Machine-learning estimates, not calculations

Formula; Method; Remark; Ideal work of separation [J/m^2]
cubic TbMg(110) grown on cubic Rh(110); surrogate r²SCAN+rVV10; -; 4.5
cubic TmMg(110) grown on orthorhombic Sb2S3(101); surrogate r²SCAN+rVV10; this method failed a lab check: work of separation; 2.7
I41/amd CaCrO4(100) on P42/mnm MgF2(100); surrogate r²SCAN+rVV10; -; 0.3
tetragonal MoO2(001) grown on tetragonal Ta5Si3(211); surrogate r²SCAN+rVV10; -; 2.7
cubic Na(100) grown on rhombohedral MoB2(01-12); surrogate r²SCAN+rVV10; -; 1.6
P-6m2 MoC(10-10) on Pnna GeAsSe(001); surrogate r²SCAN+rVV10; this method failed a lab check: work of separation; 0.7
cubic AgBr(100) grown on cubic Li2O(111); surrogate r²SCAN+rVV10; -; 0.4
cubic Cs2TeCl6(111) grown on cubic CdF2(111); surrogate r²SCAN+rVV10; -; 0.3
hexagonal Li3P(10-10) grown on tetragonal AgYTe2(101); surrogate r²SCAN+rVV10; -; 0.5
cubic TmAu(111) grown on tetragonal HfSiS(001); surrogate r²SCAN+rVV10; -; 1.4
NiSi(011) (MnP type)–Fe(110) interface; surrogate r²SCAN+rVV10; this method has passed no lab check, and failed one on pairs that react; 3.9
R-3m UO2F2(0001) on F-43m InAs(111)A; surrogate r²SCAN+rVV10; -; 0.5
Pn-3m Cu2O(110) on I4/mmm K2UO4(001); surrogate r²SCAN+rVV10; -; 1
hexagonal NdGa2(10-11) grown on hexagonal PtSn(10-10); surrogate r²SCAN+rVV10; -; 2
Hf(0001) on ReO3(110) (rhenium trioxide structure); surrogate r²SCAN+rVV10; this method has passed no lab check, and failed one on pairs that react; 4.3
rhombohedral NiS(02-21) grown on tetragonal Ti2N(111); surrogate r²SCAN+rVV10; -; 4